Surrogate-model predictions

C2/m NbTe2(20-1) on P-3m1 ZrSe2(0001) by estimated r2SCAN+rVV10 (remark: this method failed a lab check: work of separation) => work per unit area to separate the interface into two free surfaces 0.35 J/m^2
hexagonal SrPd$_5$(0001)/bcc Mo(110) by estimated r2SCAN+rVV10 => work per unit area to separate the interface into two free surfaces 4.89 J/m^2
P63/mmc PdTe(0001) on Cmc21 Ag2GeS3(100) by estimated r2SCAN+rVV10 (remark: this method failed a lab check: work of separation) => work per unit area to separate the interface into two free surfaces 0.71 J/m^2
orthorhombic MoO$_3$(100)/orthorhombic antiperovskite Ba$_3$GeO(010) by estimated r2SCAN+rVV10 => work per unit area to separate the interface into two free surfaces 2.69 J/m^2
P63/mcm Hf5Si3(0001) on Fm-3m Mg2Si(111) by estimated r2SCAN+rVV10 (remark: this method failed a lab check: work of separation) => work per unit area to separate the interface into two free surfaces 2.77 J/m^2
L12 ThRh$_3$(110)/α-Pt$_2$Si(112) by estimated r2SCAN+rVV10 => work per unit area to separate the interface into two free surfaces 4.41 J/m^2
Pm-3m HfRu(100) on P-4m2 InGaP2(100) [zincblende (110)] by estimated r2SCAN+rVV10 (remark: this method failed a lab check: work of separation) => work per unit area to separate the interface into two free surfaces 3.62 J/m^2
Pnma NiSi(011) on Pna21 MgGeN2(100) by estimated r2SCAN+rVV10 (remark: this method failed a lab check: work of separation) => work per unit area to separate the interface into two free surfaces 3.01 J/m^2
MAX-phase Ti$_2$AlN(0001)/trigonal Ac$_2$O$_3$(0001) by estimated r2SCAN+rVV10 (remark: this method failed a lab check: work of separation) => work per unit area to separate the interface into two free surfaces 1.7 J/m^2
I4/mmm Bi2O2Se(112) on I222 Ag2BaSnS4(010) by estimated r2SCAN+rVV10 => work per unit area to separate the interface into two free surfaces 0.4 J/m^2
fcc Pt(100)/orthorhombic Sr$_2$PdO$_3$(001) by estimated r2SCAN+rVV10 (remark: this method failed a lab check: work of separation) => work per unit area to separate the interface into two free surfaces 1.24 J/m^2
cubic LaSe(100)/C15 ScNi$_2$(100) by estimated r2SCAN+rVV10 => work per unit area to separate the interface into two free surfaces 1.82 J/m^2
I4/mcm CuAl2(110) on P63/mmc Zn(0001) by estimated r2SCAN+rVV10 => work per unit area to separate the interface into two free surfaces 1.61 J/m^2
cubic Fe(110)/β-BaCu$_4$S$_3$(021) by estimated r2SCAN+rVV10 (remark: this method failed a lab check: work of separation) => work per unit area to separate the interface into two free surfaces 2.24 J/m^2
hexagonal VP(10-10)/cubic NiMnSb(100) by estimated r2SCAN+rVV10 => work per unit area to separate the interface into two free surfaces 2.68 J/m^2
cubic RuAl(110)/cubic ZrN(100) by estimated r2SCAN+rVV10 => work per unit area to separate the interface into two free surfaces 2.85 J/m^2
Fm-3m NiSi2(110) on F-43m CuCl(110) by estimated r2SCAN+rVV10 (remark: this method failed a lab check: work of separation) => work per unit area to separate the interface into two free surfaces 1.06 J/m^2
trigonal Ag$_2$F(10-10)/orthorhombic InGaN$_2$(100) [wurtzite (11-20)] by estimated r2SCAN+rVV10 (remark: this method failed a lab check: work of separation) => work per unit area to separate the interface into two free surfaces 1.83 J/m^2
orthorhombic Ru$_5$Si$_3$(100)/cubic Ca(100) by estimated r2SCAN+rVV10 => work per unit area to separate the interface into two free surfaces 3 J/m^2
hexagonal Pd$_2$Si(10-10)/monoclinic SrSiO$_3$(10-1) by estimated r2SCAN+rVV10 (remark: this method failed a lab check: work of separation) => work per unit area to separate the interface into two free surfaces 0.96 J/m^2
hexagonal Tb(0001)/rhombohedral B$_6$As(01-12) by estimated r2SCAN+rVV10 (remark: this method failed a lab check: work of separation) => work per unit area to separate the interface into two free surfaces 3.72 J/m^2
orthorhombic Ca$_2$Si(100)/tetragonal TeO$_2$(101) by estimated r2SCAN+rVV10 => work per unit area to separate the interface into two free surfaces 2.7 J/m^2
Pm-3m SrTl(111) on R-3m NiCl2(0001) by estimated r2SCAN+rVV10 (remark: this method failed a lab check: work of separation) => work per unit area to separate the interface into two free surfaces 0.51 J/m^2
fcc Ag(100)/tetragonal ZnGa$_2$S$_4$(100) by estimated r2SCAN+rVV10 (remark: this method failed a lab check: work of separation) => work per unit area to separate the interface into two free surfaces 0.81 J/m^2
P6/mmm AlB2(0001) on P2/c InTaO4(110) by estimated r2SCAN+rVV10 (remark: this method failed a lab check: work of separation) => work per unit area to separate the interface into two free surfaces 1.67 J/m^2
Be(0001)/HfO$_2$(−111) (baddeleyite type) interface by estimated r2SCAN+rVV10 (remark: this method failed a lab check: a work of adhesion's change between two substrates) => reversible work per unit area to separate the interface into two free surfaces 1.18 J/m^2
rhombohedral NaInSe$_2$(10-11)/trigonal Ac$_2$O$_3$(01-11) by estimated r2SCAN+rVV10 => work per unit area to separate the interface into two free surfaces 1.07 J/m^2
rhombohedral MgCN$_2$(01-12)/α-CdP$_2$(110) by estimated r2SCAN+rVV10 => work per unit area to separate the interface into two free surfaces 0.45 J/m^2
trigonal La$_2$O$_3$(01-11)/rhombohedral TlBiTe$_2$(0001) by estimated r2SCAN+rVV10 => work per unit area to separate the interface into two free surfaces 0.27 J/m^2
cubic CoAl$_2$O$_4$(100)/cubic NaBr(100) by estimated r2SCAN+rVV10 => work per unit area to separate the interface into two free surfaces 0.86 J/m^2
P21/m Ir4Si5(001) on Pnma PtGe(011) by estimated r2SCAN+rVV10 => work per unit area to separate the interface into two free surfaces 2.92 J/m^2
hexagonal Ti$_2$GaC(0001)/rhombohedral NiS(02-21) by estimated r2SCAN+rVV10 => work per unit area to separate the interface into two free surfaces 4.49 J/m^2